Output of a DFT surrogate for materials that may not exist:

When the (211) surface of Ti4NbPd3 in P4/mmm is calculated with ML-r2SCAN, the surface energy per unit area is 1.92 J m-2.
When neutral v$_{\mathrm{N}}$ in yttrium aluminum nitride YAlN$_{2}$ in No. 152 (N-rich) is calculated with ML-r2SCAN, the formation enthalpy is 4.81 eV.
When Bi(0001) on Zr-ended SrZrO3(101) (orthorhombic perovskite structure) is calculated with ML-r²SCAN+rVV10 (remark: this method failed a lab check), the work of separation W$_{sep}$ is 0.43 J m-2.
We ran ML-r2SCAN on Mg$_{2}$Ni$_{4}$Ga$_{3}$ intermetallic in No. 64 and found that its heat of formation is -0.32 eV per atom.
When the (100) surface of LaPdSi in P213 is calculated with ML-r2SCAN, the work function Φ is 3.35 eV.
When the praseodymium cobalt platinum oxide Pr$_{2}$CoPtO$_{6}$ in No. 14 (at 300 K) is calculated with ML-r²SCAN+U, the k$_{L}$ (no isotope scattering) is 5.6 W/(m·K).
We ran ML-r2SCAN on Y$_{2}$Sc$_{5}$B$_{7}$O$_{21}$ in No. 42 (remark: without LO-TO splitting) and found that its highest-frequency Γ mode without LO–TO splitting is 1356 1/cm.
When Y2Ir3PtIn2 in P3m1 is calculated with ML-r2SCAN, the plasma energy ħω_p is 3.65 eV.
When the InP/In$_{0.8125}$Al$_{0.1875}$As$_{0.875}$Sb$_{0.125}$ heterojunction (substrate: GaSb(001)) is calculated with ML-HSE06 + SOC (remark: this method failed a lab check), the hole barrier from InP into In$_{0.8125}$Al$_{0.1875}$As$_{0.875}$Sb$_{0.125}$ is -0.29 eV.
When HfTeSe$_{4}$ in No. 12 is calculated with ML-r2SCAN, the r2SCAN electronic dielectric constant is 14.5.
We ran ML-r²SCAN+rVV10 with HSE06 band edges on the Pm$\bar{3}$m CsCl (110)/Ia$\bar{3}$ Gd$_{2}$O$_{3}$ (110) interface (remark: 4f levels left out) and found that its hole barrier from CsCl into Gd$_{2}$O$_{3}$ is -1.02 eV.
We ran ML-r2SCAN on B and Tc on each other's sites in TiTcB2 in Pnma (charge: 0) and found that its formation energy of a close antisite pair is 4.81 eV.